Machine-learning estimates, not calculations

| formula | functional | remark | result |
|---|---|---|---|
| Ti3AlN(100) [Pm-3m] on Tl(0001) [P63/mmc] | ML-r²SCAN+rVV10 | - | work of interfacial separation 1.6 J m-2 |
| CsBr(110) [Pm-3m] on BaZnF4(010) [Cmc21] | ML-r²SCAN+rVV10 | - | work of interfacial separation 0.6 J m-2 |
| Ga2Te5(121) [I4/m] on Rb2HgO2(001) [I4/mmm] | ML-r²SCAN+rVV10 | - | work of interfacial separation 0.3 J m-2 |
| Pm-3m LaMg(110) on Fm-3m Rb2S(111) | ML-r²SCAN+rVV10 | this method failed a lab check: work of separation | work of interfacial separation 0.4 J m-2 |
| BaAg2(112) [Imma] on NiSi2(110) [Fm-3m] | ML-r²SCAN+rVV10 | - | work of interfacial separation 1.7 J m-2 |
| InGaO3(0001) [P63/mmc] on BaGeO3(001) [P212121] | ML-r²SCAN+rVV10 | - | work of interfacial separation 1.2 J m-2 |
| P-3m1 La2O2S(01-11) on R-3m KSmS2(10-11) | ML-r²SCAN+rVV10 | - | work of interfacial separation 0.8 J m-2 |
| I4/m XeIF7(001) on I41/a SrMoO4(001) | ML-r²SCAN+rVV10 | - | work of interfacial separation 0.2 J m-2 |
| film of NiAl(110) on 4H-type SiC(11−20) | ML-r²SCAN+rVV10 | this method failed its lab check | work of separation (WoS) 2.4 J m-2 |
| Tm(0001) [P63/mmc] on InSb(111)A [F-43m] | ML-r²SCAN+rVV10 | this method failed a lab check: work of separation | work of interfacial separation 2.2 J m-2 |
| YSi(111) [Cmcm] on Si3Ge(112) [P-4m2] [diamond structure (110)] | ML-r²SCAN+rVV10 | this method failed a lab check: work of separation | work of interfacial separation 2.3 J m-2 |
| WSe2(0001) [P63/mmc] on NdSF(001) [P4/nmm] | ML-r²SCAN+rVV10 | - | work of interfacial separation 0.3 J m-2 |